Estimates from a network trained on simulations for materials that may not exist (not calculations)

- In2Rb3Sb3 (Cmcm): ML-HSE06 hybrid DFT estimated bandgap energy 0.50 eV
- Ba0.5Sr0.5Hf0.25Ti0.75O3/PbTiO3 on Ba0.5Pb0.5TiO3(001): an ML model of a dielectric-dependent hybrid+SOC (remark: this method failed a lab check) VBM of the first layer relative to the second layer -1.08 eV
- film of Ni2In3(01-11) on SnO2(100): ML-r²SCAN+rVV10 with HSE06 band edges (remark: this method failed a lab check) n-type barrier height -0.37 eV
- Mg in Al at 900 K: ML-r2SCAN meta-GGA GB segregation free energy -0.31 eV
- C2/c Nb2O5(001) on R-3m Bi2Te3(0001): ML-r²SCAN+rVV10 with HSE06 band edges VBM of the film relative to the substrate -3.35 eV
- MoBa3N3 (21-30) (P6_3/m): ML-r²SCAN+rVV10 vacuum work function 2.19 eV
- PrNaF4 (I4_1/amd): ML-r2SCAN meta-GGA (remark: 4f levels left out) estimated bandgap energy 7.69 eV
- Al(110)/ML Bi2Se3 contact: ML-r²SCAN+rVV10 unrelaxed work of separation W_sep 1.12 J m⁻²
- U5Ge4Se (Immm): ML-r2SCAN meta-GGA formation energy from the elements -0.71 eV/atom
- N4H12O10Sr (P-1): ML-r²SCAN+rVV10 average electron effective mass 15.2 m0
- Ru-ended RuSi(111)–CuZn(110) interface: ML-r²SCAN+rVV10 (remark: this method failed a lab check) ideal work of separation 2.84 J m⁻²
- LaN(100)/AlInP2(112) [zincblende (110)] heterojunction, fit 2: ML-r²SCAN+rVV10 with HSE06 band edges VBM of the film relative to the substrate 0.14 eV
- As2Te3(001)/InP(111)A heterojunction, fit 4: ML-r²SCAN+rVV10 with HSE06 band edges VBM of the film relative to the substrate 0.34 eV
- Ca3AlSb3 (Cmce), Sc on Al's site: ML-r²SCAN+rVV10 with HSE06 band edges (remark: further charges may be stable) charge-state transition level (+1/0) referenced to the VBM 0.01 eV
- BaTi0.5Ge0.5O3/La0.5Bi0.5Ga0.25Sc0.75O3 on SrZr0.75Sn0.25O3(001): an ML model of a dielectric-dependent hybrid+SOC (remark: this method failed a lab check) VBM of the first layer relative to the second layer -0.55 eV
- SnAlAu5 (P2/m): ML-r2SCAN meta-GGA (remark: without LO-TO splitting) highest-frequency Γ mode without LO–TO splitting 255 1/cm
- RhZn deposited on a-Al2O3: ML-r2SCAN meta-GGA (remark: a learned potential made the glass) unrelaxed work of separation 1.07 J m⁻²
- NbV3O10 (R-3): ML-r2SCAN meta-GGA average electron effective mass 1.36 m0
- BeV2Ge3 (101) (C222_1): ML-r2SCAN meta-GGA surface energy per unit area 1.63 J m⁻²
- SrMg2Sb2(10-11)/ZnTe(110) interface: ML-r²SCAN+rVV10 (remark: this method failed a lab check) ideal work of separation 0.36 J m⁻²
- Ni2TiO4 (Pnma), Ni migration by the interstitial mechanism, charge: 2, path: the easiest: ML-r²SCAN+U on a learned potential's paths barrier height for migration 1.02 eV
- Mn4TiZrS12 (C2): ML-HSE06 hybrid DFT estimated bandgap energy 0.68 eV
- bilayer ThSe2Cl2: ML-r²SCAN+rVV10 (remark: this method failed a lab check) W_sep 0.230 J m⁻²
- bilayer PbBi2Te4: ML-r²SCAN+rVV10 (remark: this method failed a lab check) W_sep 0.307 J m⁻²